Learned estimates of DFT results for materials that may not exist (not first-principles results)

When the IrO2 (110)/ML Sb2Te3 contact is calculated with ML-r2SCAN+rVV10 with HSE06 band edges (remark: this method failed a lab check), the n-type Schottky barrier is 0.1 eV.
We ran ML-r2SCAN+rVV10 with HSE06 band edges on the PdBi2/ML PtSe2 contact (remark: this method failed a lab check) and found that its n-type Schottky barrier is 0.6 eV.
We ran ML-r2SCAN+rVV10 with HSE06 band edges on the HfN (100)/ML MoSi2N4 contact (remark: this method failed a lab check) and found that its n-type Schottky barrier is -0.1 eV.
When the Au (100)/ML WSSe (Se side down) contact is calculated with ML-r2SCAN+rVV10 with HSE06 band edges (remark: this method failed a lab check), the n-type Schottky barrier is 1.1 eV.
When the Ir (100)/ML PbI2 contact is calculated with ML-r2SCAN+rVV10 with HSE06 band edges (remark: this method failed a lab check), the n-type Schottky barrier is 1.0 eV.
We ran ML-r2SCAN+rVV10 with HSE06 band edges on monolayer PtSe2 on IrTe2 (remark: this method failed a lab check) and found that its n-type Schottky barrier is 0.8 eV.
We ran ML-r2SCAN+rVV10 with HSE06 band edges on the VS2/ML ZrS2 contact (remark: this method failed a lab check) and found that its n-type Schottky barrier is 0.6 eV.
When the Sb (01-12)/ML WSSe (S side down) contact is calculated with ML-r2SCAN+rVV10 with HSE06 band edges (remark: this method failed a lab check), the n-type Schottky barrier is 0.4 eV.